monoclinic AgAsOSe in P2_1, no. 4; ML-r2SCAN meta-GGA; average phonon wavenumber 200 cm^-1